Estimated by a model fitted to DFT

According to ML-estimated HSE06, Te on Ge's site next to interstitial H in diamond-cubic Ge (Fd-3m) has a binding energy for all-neutral constituents of 1.82 eV.
At the ML-estimated HSE06 level, the B-on-C substitution with F at a site normally held by C as its nearest neighbour in 4H-SiC (P63mc) shows a complex binding energy for total charge 0 of 1 eV.